ML estimates for real and hypothetical materials (not first-principles results).

ML-r²SCAN run on Li in Cu at 650 K finished: ΔG_seg at grain boundaries = -0.24 eV